Estimates for ideal, clean interfaces

[estimated r2SCAN+rVV10] P63/mcm Zr5Si3(10-10) on I-4 Zr3Te(110): work of separation = 3.72 J/m²
[estimated r2SCAN+rVV10] TiAl3(001)/SiC(100) [F-43m] junction (remark: this method failed a lab check: work of separation): work of separation = 4.95 J/m²
[estimated r2SCAN+rVV10] Al(111)/VRh3(100) junction: work of separation = 4.94 J/m²
[estimated r2SCAN+rVV10] Mg(0001)/LaMg(111) junction: work of separation = 1.39 J/m²
[estimated r2SCAN+rVV10] Ca3SnO(110)/Tl2PtCl6(110) junction: work of separation = 1.72 J/m²
[estimated r2SCAN+rVV10] TmIn3(110)/V3Si(100) junction: work of separation = 2.78 J/m²
[estimated r2SCAN+rVV10] F-43m GaSb(110) on I-42d CdSnP2(101): work of separation = 0.84 J/m²
[estimated r2SCAN+rVV10] C2/m Ca3V2O8(100) on Cmc21 Y3GaO6(110): work of separation = 1.61 J/m²